# Neural-network predictions (not first-principles results)

PtSe2 in P-3m1, no. 164, point defect P_Se by ML-r²SCAN+rVV10 with HSE06 band edges (remark: further charges may be stable) -> (+1/0) donor level above the valence band 0.01 eV
Sr2B2O5(101) (P2_1/c) on a LaOCl(001) (P4/nmm) substrate by ML-r²SCAN+rVV10 with HSE06 band edges -> valence band step from LaOCl to Sr2B2O5 1.12 eV
Pd4MnB2P in I4/mcm, no. 140, point defect V_B (q = 0), B-rich growth conditions by ML-DFT-r2SCAN -> defect formation enthalpy ΔHf 0.13 eV
Zr8Fe26Rh3 in P-62m by ML-DFT-r2SCAN -> compression modulus 153 GPa